Estimates for ideal, clean interfaces

According to estimated r2SCAN+rVV10, P42/mnm SnO2(101) on Pnna SnWO4(010) has a separation work of 1 J m⁻².

At the estimated r2SCAN+rVV10 level, Bi₂O₂Se (101) [I4/mmm]/K₂O (111) [Fm3̄m] shows a separation work of 0.89 J m⁻².

According to estimated r2SCAN+rVV10, NbSe₂ (0001) [P6₃/mmc]/YSF (0001) [P6₃/mmc] (remark: this method failed a lab check: work of separation) has a separation work of 0.26 J m⁻².

At the estimated r2SCAN+rVV10 level, Ti₂GaN (101̄1) [P6₃/mmc]/LiPd (101̄0) [P6̄m2] shows a separation work of 2.83 J m⁻².